Estimates from a network trained on simulations for real and hypothetical materials (not simulated directly)

TaV on amorphous ZrO2 / ML-DFT-r2SCAN (remark: a learned potential made the glass; this method failed a lab check) / effective work function: 3.90 eV